Surrogate-model predictions

[ML-r2SCAN+rVV10] sodium bromide (110) on lanthanum copper oxysulfide (102): work of separation W_sep = 0.63 J/m²
[ML-r2SCAN+rVV10] Ti-terminated titanium silicon carbide (0001) covered by strontium(111) (remark: this method has passed no lab check, and failed one on pairs that react): work of separation W_sep = 1.79 J/m²